Estimated by a model fitted to DFT

4H-SiC in P63mc, Al on C's site next to interstitial Ni; surrogate HSE06; pairing energy ((Al_{C}-Niᵢ)¹⁻ formed from Al_{C}¹⁻ + Niᵢ⁰, positive means attraction): 0.54 eV